IrGa15Si8Te8 [C2], (100) surface plane / an ML model of the study of adsorption in HSE06+D4 (starting from r²SCAN+rVV10's structures) / hydrogen adsorption energy E_ads at the HSE06-D4 level: -0.5 eV
La8U3Se4 [C2/m] / ML-r²SCAN+rVV10 / E_f: -1.0 eV atom⁻¹